Estimates, from a fitted model

# ML-estimated Debye temperature [K]; ML-estimated formation enthalpy [eV atom⁻¹]; ML-estimated thermal conductivity [W/(m K)]; ML-estimated atomic volume [Å³]; ML-estimated highest phonon frequency [cm⁻¹]
SrGa2Pt2 211 -0.81 32 19.7 214
ScGe5Rh 330 -0.47 9 17.7 294
VSiAg2 284 -0.03 16 15.4 342
Ti3Al0.3Ga0.7 (P63/mmc) 444 -0.31 6.6 16.6 327
TiBrAu2 (Fm-3m) 144 -0.49 2.8 19.4 190
Se6H5HoO8 232 -1.01 1.3 14.8 1951
Nb3Rh0.28Ni0.72 (Pm-3n) 358 -0.16 10 16.4 293
Gd3Co3Bi7 179 -0.43 6.7 24 194
Sc0.75Ru0.25I3 124 -1.10 0.75 38 259
Lu1.99Dy0.01CoGa8 302 -0.45 33 17.4 265
Sc0.95Fe0.05BiZnO4 374 -2.28 2.4 13.6 724
Pr2Mn3N5 468 -0.99 8.0 12.2 607
V6Co6B (Fd-3m) 494 -0.25 9 11.6 518
Al1.01Co0.495Ni0.4703Pd0.0248 525 -0.61 39 12.0 372
LaV2Ga4 367 -0.42 4.7 17.5 293
Au1.43EuPPd1.57 182 -0.77 12 18.8 263